Surrogate-model predictions

At the ML-predicted r²SCAN level, O-vacancy-assisted migration of O-site Ga in wurtzite BeO (1- charge state) shows a migration barrier of 4.33 eV.
At the ML-r²SCAN level, Ar hopping between interstitial positions in ordered crystalline ZnGaInO₄ (neutral charge state) shows a migration barrier of 1.03 eV.
According to surrogate r²SCAN, I hopping between interstitial positions in Ge (1+ charge state) has a migration barrier of 1.64 eV.
At the estimated HSE level, Ti-vacancy-assisted migration of Ti-site Lu in anatase TiO₂ (5- charge state) shows a migration barrier of 2.47 eV.
According to ML-r²SCAN, Al-vacancy-assisted migration of Al-site As in corundum Al₂O₃ (1- charge state) has a migration barrier of 2.56 eV.
According to ML-predicted r²SCAN, Se migration by the interstitial mechanism in GaSb (F-43m) (zinc-blende, charge 0) has a migration barrier of 0.76 eV.
According to estimated r²SCAN, C migration by the vacancy mechanism in Y3Al5O12 (Ia-3d) (garnet, on O's site, paired with a vacancy of O, charge -2) has a migration barrier of 3.45 eV.
At the ML-estimated r²SCAN level, I hopping between interstitial positions in zircon-type HfSiO₄ (1- charge state) shows a migration barrier of 0.29 eV.
According to ML-predicted r²SCAN, S migration by the vacancy mechanism in Ti (P63/mmc) (hcp, on Ti's site, paired with a vacancy of Ti) has a migration barrier of 1.14 eV.
At the ML-predicted r²SCAN level, N migration by the interstitial mechanism in InP (F-43m) (zinc-blende, charge +2) shows a migration barrier of 1.54 eV.
According to ML-r²SCAN, Si-vacancy-assisted migration of Si-site Bi in 4H-SiC (2+ charge state) has a migration barrier of 6.36 eV.
At the surrogate r²SCAN level, As-vacancy-assisted migration of As-site Br in GaAs (gallium arsenide) (1+ charge state) shows a migration barrier of 2.68 eV.
At the ML-estimated r²SCAN level, Au hopping between interstitial positions in CdTe (cadmium telluride) (1+ charge state) shows a migration barrier of 0.48 eV.
According to ML-estimated r²SCAN, Cr migration by the interstitial mechanism in YOF (R-3m) (rhombohedral, charge +3) has a migration barrier of 2.2 eV.
At the ML-estimated HSE level, O-vacancy-assisted migration of O-site Se in tetragonal ZrO₂ (2+ charge state) shows a migration barrier of 1.84 eV.
At the surrogate r²SCAN level, Zr-vacancy-assisted migration of Zr-site Ru in rock-salt ZrN shows a migration barrier of 3.65 eV.
At the ML-estimated r²SCAN level, Ga-vacancy-assisted migration of Ga-site W in GaP (gallium phosphide) (2- charge state) shows a migration barrier of 2.4 eV.
According to ML-predicted r²SCAN, P migration by the vacancy mechanism in La2O3 (P-3m1) (hexagonal, on O's site, paired with a vacancy of O, charge +1) has a migration barrier of 1.62 eV.
At the surrogate r²SCAN level, Fe hopping between interstitial positions in β-Si₃N₄ (3+ charge state) shows a migration barrier of 0.4 eV.
According to surrogate r²SCAN, Mg-vacancy-assisted migration of Mg-site Fe in MgO (magnesium oxide) (2- charge state) has a migration barrier of 2.04 eV.
According to surrogate r²SCAN, Co hopping between interstitial positions in bixbyite Sc₂O₃ (1+ charge state) has a migration barrier of 1.34 eV.
According to ML-r²SCAN, N-vacancy-assisted migration of N-site Cd in WC-type TaN has a migration barrier of 4.78 eV.
According to ML-HSE, Zn-vacancy-assisted migration of Zn-site Ge in ZnTe (zinc telluride) (2- charge state) has a migration barrier of 1.64 eV.
According to surrogate r²SCAN, Ta migration by the interstitial mechanism in SnO (P4/nmm) (tetragonal, charge +3) has a migration barrier of 1.32 eV.